compound  functional  remark  density [g/cm³]
amorphous In84Sr16 oxide  ML-r2SCAN+rVV10  a learned potential made the glass  6.45
P-Si-Sr-O glass (cation ratio P:Si:Sr = 75:17:8)  ML-r2SCAN+rVV10  a learned potential made the glass  2.62
Si23.1Ta10.2Bi5.9O21.3N39.5 glass  ML-r2SCAN+rVV10  a learned potential made the glass  5.71
Mg-Zr-Hf-O glass (cation ratio Mg:Zr:Hf = 38:36:26)  ML-r2SCAN+rVV10  a learned potential made the glass  6.02
Al-Si-Hf-Sc-O glass (cation ratio Al:Si:Hf:Sc = 43:26:18:13)  ML-r2SCAN+rVV10  a learned potential made the glass  4.30
Al-Si-Ba-Sr-O glass (cation ratio Al:Si:Ba:Sr = 67:20:9:4)  ML-r2SCAN+rVV10  a learned potential made the glass  3.24
Si/B-doped Ta2O5 glass (13 cation % Si and 5 cation % B)  ML-r2SCAN+rVV10  a learned potential made the glass  6.59
Si-Al-O glass (cation ratio Si:Al = 59:41)  ML-r2SCAN+rVV10  a learned potential made the glass  2.47
amorphous Hf72Fe28 oxide  ML-r2SCAN+rVV10  a learned potential made the glass  8.59
cobalt-tungsten-boron glass (93 at.% Co, 2 at.% W and 5 at.% B)  ML-DFT-r2SCAN  a learned potential made the glass  9.11
Hf-doped Ta2O5 glass (22 cation % Hf)  ML-r2SCAN+rVV10  a learned potential made the glass  7.91
IGZO glass (In:Ga:Zn = 73:15:12)  ML-r2SCAN+rVV10  a learned potential made the glass  6.56
Si24.5B12.1Zr5O21N37.4 glass  ML-r2SCAN+rVV10  a learned potential made the glass  3.02
tungsten-molybdenum-tantalum glass (53 at.% W, 36 at.% Mo and 11 at.% Ta)  ML-DFT-r2SCAN  a learned potential made the glass  15.26
iron-silicon-boron glass (75 at.% Fe, 12 at.% Si and 13 at.% B)  ML-DFT-r2SCAN  a learned potential made the glass  7.04
amorphous Al34Ge34Sb32 oxide  ML-r2SCAN+rVV10  a learned potential made the glass  4.48
amorphous Sn53Si21Ag17Nb9 oxide  ML-r2SCAN+rVV10  a learned potential made the glass  5.64
W-Hf-Si-O glass (cation ratio W:Hf:Si = 46:30:24)  ML-r2SCAN+rVV10  a learned potential made the glass  5.50
Al-Y-Si-B-O glass (cation ratio Al:Y:Si:B = 51:24:17:8)  ML-r2SCAN+rVV10  a learned potential made the glass  3.49
Si-Sn-Nb-O glass (cation ratio Si:Sn:Nb = 52:43:5)  ML-r2SCAN+rVV10  a learned potential made the glass  4.02
tin-tantalum-antimony glass (33 at.% Sn, 26 at.% Ta and 41 at.% Sb)  ML-r2SCAN+rVV10  a learned potential made the glass  8.47
amorphous Hf36Ta31Al17Ge16 oxide  ML-r2SCAN+rVV10  a learned potential made the glass  7.16
amorphous In34Ge34Sn11S21  ML-r2SCAN+rVV10  a learned potential made the glass  5.58
indium-germanium-antimony-sulfur glass (10 at.% In, 11 at.% Ge, 20 at.% Sb and 59 at.% S)  ML-r2SCAN+rVV10  a learned potential made the glass  3.93